Values estimated by a neural network:

Crystal; Symmetry; System; Theory; Remark; Result
Pd₅NaSi₂; Immm, orthorhombic; (011) surface plane; ML-r2SCAN; -; E_surf 1.18 J/m²
CaSeO4; I41/amd; -; ML-r2SCAN; -; E_form -1.81 eV/atom
Bi₁₆Ni₅Tl₅; P4̄3m, cubic; (111) surface plane; ML-r2SCAN+rVV10; -; E_surf 0.54 J/m²
Cs2MnRhH6; P-3m1; -; ML-r2SCAN; -; compression modulus 17.7 GPa
InAs(110) with an AuAl₂ overlayer; -; -; ML-r2SCAN; -; interface energy 0.72 J/m²
NaO2; Pbca; -; ML-HSE06; -; high-frequency dielectric constant 2.35
WN(0001) (P6̄m2)/Al₄C₃(0001) (R3̄m) interface; -; -; ML-r2SCAN+rVV10; this method failed a lab check; work of separation W_sep 2.58 J/m²
YbNaS₂; R3̄m, rhombohedral; -; ML-r2SCAN; -; predicted energy band gap 0.08 eV
Ag₄SO₄Te; P2₁3, cubic; (100) surface plane; ML-r2SCAN; -; ionization potential (IP) 6.32 eV
IrNi₂O₅; Pnna, orthorhombic; -; ML-r2SCAN+U; -; compression modulus 161 GPa
NiZrB₂O₆; R3̄, rhombohedral; -; ML-r2SCAN, quasi-harmonic to first order; -; r²SCAN orientation-averaged coefficient of linear thermal expansion at 300 K 5.5 ppm/°C
Ge₁₋ₓSnₓ (x = 0.09375)/AlP₁₋ₓSbₓ (x = 0.4375) heterojunction grown on GaAs(001); -; -; ML-HSE06 + SOC; this method failed a lab check; Ec(AlP₀.₅₆₂₅Sb₀.₄₃₇₅) - Ec(Ge₀.₉₀₆₂₅Sn₀.₀₉₃₇₅) -0.11 eV
a-Ge₀.₇₁Ga₀.₂₁Ti₀.₀₈O₁.₈₉₅; -; -; ML-r2SCAN+rVV10; a learned potential made the glass; E-modulus 53 GPa
ML WSSe (Se side down) contacted by Tl(101̄0); -; -; ML-r2SCAN+rVV10; -; unrelaxed work of separation W_sep 0.37 J/m²
Ga₂CaTe₄; I422, tetragonal; (310) surface plane; ML-r2SCAN+rVV10; -; E_surf 0.39 J/m²
La3Tl; Pm-3m; (310) surface; ML-r2SCAN; -; WF 2.91 eV